Estimated by a model fitted to DFT

yttrium antimonide (100) [Fm$\bar{3}$m]/cobalt disilicide (111) [Fm$\bar{3}$m] was studied in ML-estimated r2SCAN+rVV10, where its ideal work of separation equals 1.6 J/m². the gallium(010)/Sr-terminated strontium molybdate(IV) (001) (cubic perovskite structure) interface was studied in ML-estimated r2SCAN+rVV10 (remark: this method has passed no lab check, and failed one on pairs that react), where its ideal work of separation equals 1.1 J/m². Pt$_{2}$Te$_{3}$(0001) [R$\bar{3}$m]/Hf$_{2}$Ge(112) [I4/mcm] was studied in ML-estimated r2SCAN+rVV10, where its ideal work of separation equals 1.9 J/m². the lead(001)/ceria(110) (fluorite structure) interface was studied in ML-estimated r2SCAN+rVV10 (remark: this method failed a lab check: a work of adhesion's change between two substrates), where its ideal work of separation equals 0.8 J/m². Within ML-estimated r2SCAN+rVV10, lead sulfide (110) [Fm$\bar{3}$m]/lanthanum scandate (100) [Pnma] is found to have an ideal work of separation of 0.9 J/m². Within ML-estimated r2SCAN+rVV10, ZrIr$_{3}$(100) [Pm$\bar{3}$m]/scandium fluoride (100) [Pm$\bar{3}$m] (remark: this method failed a lab check: work of separation) is found to have an ideal work of separation of 1 J/m². Within ML-estimated r2SCAN+rVV10, aluminum(111) [Fm$\bar{3}$m]/hafnium dihydride (112) [I4/mmm] is found to have an ideal work of separation of 2.1 J/m². Within ML-estimated r2SCAN+rVV10, Pt$_{2}$B(10$\bar{1}$0) [P6$_{3}$/mmc]/terbium phosphate (110) [I4$_{1}$/amd] (remark: this method failed a lab check: work of separation) is found to have an ideal work of separation of 1.1 J/m². Within ML-estimated r2SCAN+rVV10, C2/c BiVO4(010) on P2/c InTaO4(110) is found to have an ideal work of separation of 0.9 J/m². chromium monoboride (021) [Cmcm]/carbon(111) [Fd$\bar{3}$m] was studied in ML-estimated r2SCAN+rVV10 (remark: this method failed a lab check: work of separation), where its ideal work of separation equals 6.3 J/m². Fm-3m Cu(100) on Pnma FeB(210) was studied in ML-estimated r2SCAN+rVV10, where its ideal work of separation equals 3 J/m². ruthenium dioxide (100) [P4$_{2}$/mnm]/Ti$_{2}$AlN(0001) [P6$_{3}$/mmc] was studied in ML-estimated r2SCAN+rVV10, where its ideal work of separation equals 6.2 J/m². the gold(001)/yttrium orthoaluminate (100) (orthorhombic perovskite structure) interface was studied in ML-estimated r2SCAN+rVV10 (remark: this method failed a lab check: a work of adhesion's change between two substrates), where its ideal work of separation equals 1 J/m². Within ML-estimated r2SCAN+rVV10, the iron(110)/niobium monoxide (110) (niobium monoxide structure) interface (remark: this method has passed no lab check, and failed one on pairs that react) is found to have an ideal work of separation of 3.5 J/m². yttrium tantalate (010) [P2/c]/lanthanum niobate (22$\bar{1}$) [C2/c] was studied in ML-estimated r2SCAN+rVV10, where its ideal work of separation equals 1.5 J/m². TbHg(110) [Pm$\bar{3}$m]/scandium trialuminide (110) [Pm$\bar{3}$m] was studied in ML-estimated r2SCAN+rVV10, where its ideal work of separation equals 2.2 J/m². Within ML-estimated r2SCAN+rVV10, barium stannate (110) [Pm$\bar{3}$m]/barium indate (100) [Ima2] is found to have an ideal work of separation of 2.3 J/m². Within ML-estimated r2SCAN+rVV10, niobium(100) [Im$\bar{3}$m]/tantalum hemicarbide (01$\bar{1}$1) [P$\bar{3}$m1] is found to have an ideal work of separation of 4.1 J/m². boron nitride (0001) [P6$_{3}$/mmc]/BaMg$_{2}$Bi$_{2}$(0001) [P$\bar{3}$m1] was studied in ML-estimated r2SCAN+rVV10, where its ideal work of separation equals 0.4 J/m². Within ML-estimated r2SCAN+rVV10, P42/mnm RuO2(110) on P42/mnm NiF2(110) (remark: this method failed a lab check: work of separation) is found to have an ideal work of separation of 2.1 J/m². F-43m BeS(110) on F-43m LiZnP(110) was studied in ML-estimated r2SCAN+rVV10, where its ideal work of separation equals 0.3 J/m². Within ML-estimated r2SCAN+rVV10, SrPd$_{2}$(100) [Fd$\bar{3}$m]/gold(110) [Fm$\bar{3}$m] is found to have an ideal work of separation of 2.8 J/m². cobalt(110) [Fm$\bar{3}$m]/gallium fluoride (01$\bar{1}$2) [R$\bar{3}$c] was studied in ML-estimated r2SCAN+rVV10 (remark: this method failed a lab check: work of separation), where its ideal work of separation equals 0.8 J/m². Within ML-estimated r2SCAN+rVV10, Pnnm PtGe2(101) on Fm-3m PbTe(100) (remark: this method failed a lab check: work of separation) is found to have an ideal work of separation of 1.2 J/m². Within ML-estimated r2SCAN+rVV10, iridium(100) [Fm$\bar{3}$m]/holmium(0001) [P6$_{3}$/mmc] is found to have an ideal work of separation of 5.4 J/m². Within ML-estimated r2SCAN+rVV10, Ibam Ti6Ge5(010) on P6/mmm HfB2(10-11) is found to have an ideal work of separation of 3.4 J/m². Within ML-estimated r2SCAN+rVV10, I4/mmm Th2N2Te(101) on I-42d AgInSe2(101) is found to have an ideal work of separation of 1 J/m². vanadium aluminum carbide (0001) [P6$_{3}$/mmc]/cadmium selenide (11$\bar{2}$0) [P6$_{3}$mc] was studied in ML-estimated r2SCAN+rVV10 (remark: this method failed a lab check: work of separation), where its ideal work of separation equals 2.4 J/m². ditungsten carbide (101) [Pbcn]/indium monoselenide (0001) [P$\bar{6}$m2] was studied in ML-estimated r2SCAN+rVV10 (remark: this method failed a lab check: work of separation), where its ideal work of separation equals 1.5 J/m². Within ML-estimated r2SCAN+rVV10, lithium iodide (110) [Fm$\bar{3}$m]/CsCuO(100) [Cmcm] is found to have an ideal work of separation of 0.5 J/m². zirconium triselenide (001) [P2$_{1}$/m]/gallium nitride (11$\bar{2}$0) [P6$_{3}$mc] was studied in ML-estimated r2SCAN+rVV10, where its ideal work of separation equals 0.4 J/m². VIr$_{3}$(111) [Pm$\bar{3}$m]/Nb$_{3}$Si$_{2}$(110) [P4/mbm] was studied in ML-estimated r2SCAN+rVV10, where its ideal work of separation equals 5.2 J/m².